monolayer HfSe2 on Cr(100) was studied in ML-r²SCAN+rVV10 with HSE06 band edges (remark: this method failed a lab check), where its Ec − EF at the interface equals 0.3 eV.
MgK6Te4 (space group P63mc) was studied in ML-r²SCAN+rVV10, where its average electron effective mass equals 0.3 m_e.
Ba3MgSi2 (space group Ibam) was studied in ML-r²SCAN, where its average electron effective mass equals 0.3 m_e.
a TlW gate electrode on a-HfSiO4 was studied in ML-r²SCAN (remark: a learned potential made the glass), where its unrelaxed interfacial separation energy per unit area equals 0.3 J m-2.
Within ML-r²SCAN, RuCuBa4 (space group Ibca) is found to have a ΔHf of 0.1 eV per atom.
Ge2ON2(110) [Cmc21] on Sc2O2S(0001) [P63/mmc] was studied in ML-r²SCAN+rVV10 with HSE06 band edges, where its valence band step from Sc2O2S to Ge2ON2 equals -1.1 eV.
Within ML-r²SCAN+rVV10, 65.8Nb2O5-14.4Al2O3-19.8ZrO2 glass (mol%) (remark: a learned potential made the glass) is found to have a per-atom formation energy of -3.0 eV per atom.
CaS(100) [Fm-3m] on ScAlN2(100) [Pmc21] [wurtzite (11-20)] was studied in ML-r²SCAN+rVV10 with HSE06 band edges, where its valence band step from ScAlN2 to CaS equals -0.5 eV.
InBiNa2Se4 (space group P2/c) was studied in ML-r²SCAN, where its ΔHf equals -0.9 eV per atom.
Within ML-r²SCAN with HSE06 band edges, the Er5Si3–Si(100) interface, with segregated Ga (remark: this method failed a lab check; 4f levels left out) is found to have an Ec − EF at the interface of 0.2 eV.
a (3-2-12)-oriented KInS3H3 surface (space group R-3) was studied in ML-r²SCAN+rVV10, where its specific surface energy equals 0.2 J m-2.
41.8Al2O3-31.2SiO2-27SrO glass (mol%) was studied in ML-r²SCAN+rVV10 (remark: a learned potential made the glass), where its Young's modulus equals 91 GPa.
Within ML-r²SCAN+rVV10, C16H16N2O4 (space group P-1) is found to have a predicted electronic band gap of 2.7 eV.
Interstitial Al in CaAl2O4 (space group P21/m) was studied in ML-r²SCAN with HSE06 band edges (remark: further charges may be stable), where its charge-state transition level (1+/0) referenced to the VBM equals 6.0 eV.
Within ML-r²SCAN, In and Sc on each other's sites in Sc3InC (space group Pm-3m) (charge: 0) is found to have an energy cost of swapping two nearby atoms of 6.0 eV.
a-SiO2/(Th,Ta)Ox/a-HfO2 (Th:Ta = 75:25 in the interlayer) was studied in ML-r²SCAN (remark: a learned potential made the glass; this method failed a lab check; the HfO2 is largely crystalline), where its threshold voltage shift equals -0.33 V.